Machine-learning estimates, not calculations

Compound & Functional & Remark & Work of separation [J m⁻²] \\
\hline
monoclinic Ni₅Ge₃(110)/hexagonal Cd(101̄1) & ML-predicted r2SCAN+rVV10 & - & 2.22 \\
rhombohedral Sb₂Te₃(0001)/rhombohedral MnTiO₃(0001) & ML-predicted r2SCAN+rVV10 & - & 0.45 \\
orthorhombic YGe₃(010)/tetragonal AlGaAs₂(001) [zincblende (100)] & ML-predicted r2SCAN+rVV10 & this method failed a lab check: work of separation & 2.07 \\
Cmcm BaPd(010) on P63/mmc Re(0001) & ML-predicted r2SCAN+rVV10 & - & 1.8 \\
tetragonal Nb₅Se₄(100)/monoclinic TaAs₂(201̄) & ML-predicted r2SCAN+rVV10 & - & 0.7 \\
antifluorite Ir₂P(100)/L21 Co₂FeAl(100) & ML-predicted r2SCAN+rVV10 & - & 6.25 \\
cubic Pd₃Sn(110)/fcc Ni(110) & ML-predicted r2SCAN+rVV10 & - & 3.41 \\
tetragonal CuGaSe₂(101)/tetragonal Ca₄As₂O(103) & ML-predicted r2SCAN+rVV10 & - & 1.18 \\
Ca(111) on TiB(101) (FeB structure) & ML-predicted r2SCAN+rVV10 & this method has passed no lab check, and failed one on pairs that react & 2.22 \\
P63/mmc Ti(0001) on P41212 SiO2(101) & ML-predicted r2SCAN+rVV10 & this method failed a lab check: work of separation & 3.32 \\
CuPd(110)/B-terminated MoB₂(0001) (rhombohedral MoB₂ structure) & ML-predicted r2SCAN+rVV10 & this method has passed no lab check, and failed one on pairs that react & 3.58 \\
cubic Ni₃Ge(100)/CsCl-type SmRh(110) & ML-predicted r2SCAN+rVV10 & - & 3.65 \\
hexagonal WN(101̄0)/cubic CoGa(111) & ML-predicted r2SCAN+rVV10 & - & 3.14 \\
F-43m CdTe(110) on Fdd2 Ag2O3(110) & ML-predicted r2SCAN+rVV10 & - & 2.12 \\
hexagonal Pd₂Ge(101̄0)/cubic TaC(100) & ML-predicted r2SCAN+rVV10 & - & 2.13 \\
rhombohedral RbTmO₂(101̄4)/monoclinic HfSe₃(101̄) & ML-predicted r2SCAN+rVV10 & - & 0.57 \\